Estimated by a model fitted to DFT

Task: estimate the ML-predicted r2SCAN+rVV10 result for antiperovskite Sr3BiN(110) on top of cubic InAs(110).
Answer: work of separation 0.71 J/m2

Q: What does ML-predicted r2SCAN+rVV10 give for tetragonal SrHCl(001) on top of cubic CuBr(100)?
A: The work of separation is 0.4 J/m2.